ML-r2SCAN+rVV10 predicts that the (110) face of Ba8Sr8Ti15GeO48 [I4mm] (from the bulk band edges) has an ionization potential (IP) of 5.97 eV.
ML-r2SCAN+rVV10 gives amorphous Hf66La22Ti12 oxide (remark: a learned potential made the glass) a mass per unit volume of 8.07 g/cm3.
ML-r²SCAN gives the (01-111) face of Ba2Pd6SnP [R-3m] a surface energy per unit area of 0.90 J/m2.
ML-r2SCAN+U gives Tl2Mn3F8 [R-3m] an effective mass (holes) of 8.0 m_e.